Machine-learning estimates, not calculations

{"formula": "α-Al2O3", "case": "Mo on Al's site next to interstitial C", "xc": "estimated HSE06", "binding energy (positive if they attract) (between neutral defects) [eV]": 1.71}
{"formula": "diamond cubic Si", "sg": "Fd-3m", "case": "C_Si-P_Si pair", "xc": "ML-predicted HSE06", "remark": "shallow levels aren't counted", "+1/0 thermodynamic level (from VBM) [eV]": 0.66}